Surrogate-model predictions

estimated r²SCAN+rVV10 gives orthorhombic Sr<sub>2</sub>SnS<sub>4</sub>(100) covered by orthorhombic Y<sub>3</sub>TaO<sub>7</sub>(100) a work of separation of 1.32 J m⁻².
estimated r²SCAN+rVV10 predicts that TiN(001) deposited on aluminium diboride-structured MgB<sub>2</sub>(10−11) (remark: this method has passed no lab check, and failed one on pairs that react) has a work of separation of 1.98 J m⁻².
estimated r²SCAN+rVV10 gives scheelite-type CaZnF<sub>4</sub>(112) covered by hexagonal Ti(0001) (remark: this method failed a lab check: work of separation) a work of separation of 2.15 J m⁻².
estimated r²SCAN+rVV10 gives Fddd RuGa2(001) on R-3c FeBO3(0001) a work of separation of 1.57 J m⁻².
estimated r²SCAN+rVV10 predicts that rhombohedral LaCuO<sub>2</sub>(11-20) covered by orthorhombic CaBr<sub>2</sub>(010) has a work of separation of 0.62 J m⁻².
estimated r²SCAN+rVV10 predicts that B35 CoSn(0001) covered by trigonal TiSe<sub>2</sub>(0001) has a work of separation of 1.31 J m⁻².
estimated r²SCAN+rVV10 predicts that AgMg(110) deposited on Al<sub>2</sub>O<sub>3</sub>(100) (β-gallia type) (remark: this method failed a lab check: a work of adhesion's change between two substrates) has a work of separation of 0.54 J m⁻².
estimated r²SCAN+rVV10 predicts that tetragonal ZnF<sub>2</sub>(100) covered by trigonal SiTe<sub>2</sub>(01-11) (remark: this method failed a lab check: work of separation) has a work of separation of 0.28 J m⁻².
estimated r²SCAN+rVV10 predicts that rhombohedral NiS(02-21) covered by face-centered cubic Pb(111) has a work of separation of 1.17 J m⁻².
estimated r²SCAN+rVV10 predicts that cubic Ni<sub>3</sub>Ge(100) covered by body-centered cubic Li(110) has a work of separation of 2.54 J m⁻².
estimated r²SCAN+rVV10 predicts that tetragonal Sr<sub>4</sub>As<sub>2</sub>O(001) covered by orthorhombic NdBO<sub>3</sub>(101) has a work of separation of 1.15 J m⁻².
estimated r²SCAN+rVV10 gives monoclinic BiO<sub>2</sub>(111) covered by tetragonal TeO<sub>2</sub>(110) a work of separation of 0.93 J m⁻².